According to ML-r2SCAN with HSE06 band edges, a C substitutional on N (C_N) in orthorhombic calcium silicon nitride (remark: further charges may be stable) has a (0/−1) CTL above the VBM of 1.76 eV.

At the ML-DFT (r2SCAN) level, Hf2AlSi (space group P21/m) shows a predicted electronic band gap of 0.00 eV.

According to an ML model of the study of adsorption in HSE06+D4 (starting from r2SCAN's structures), the (001) surface of Ni6Zn5Si6 (space group I4/mmm) has a HSE06-D4 adsorption energy of CO of -0.51 eV.

According to ML-r2SCAN on a learned potential's paths, migration of the Ru vacancy in Ru2Al2Ge (space group I4/mmm) (path: the easiest) has a migration barrier Em of 3.15 eV.

At the ML-DFT (r2SCAN) level, La2ZnSiO6 (space group R-3) (T = 300 K) shows a lattice thermal conductivity without isotope scattering of 3.4 W m-1 K-1.

At the ML-r2SCAN with HSE06 band edges level, a C substitutional on P (C_P) in HgPbP14 (space group Pnma) (growth conditions most conducive to defect formation) (remark: further charges may be stable) shows a formation energy with the Fermi level at midgap of 1.89 eV.

According to ML-DFT (r2SCAN), TiAgAl (space group Imma) has a shear modulus of 71 GPa.

According to ML-r2SCAN+rVV10, a hexagonal Ti2AlN(0001)/orthorhombic SiS2(010) junction (remark: this method failed a lab check) has a work of separation per unit area of 2.78 J/m².